Values estimated by a neural network (not calculations):

According to ML-DFT-r2SCAN, the (103) surface of BaSc2Tl5 (space group Immm) has a work function of 3.48 eV.

At the ML-DFT-r2SCAN level, the RhIr2Al4 (0001) surface (space group #166) shows a work function of 4.48 eV.

At the ML-r²SCAN+rVV10 level, the (113) surface of La3Mg5CoO4 (space group P4/nbm) shows a work function of 2.80 eV.

According to ML-DFT-r2SCAN, the (100) surface of Sc4AuCBi (space group Cmcm) has a work function of 3.15 eV.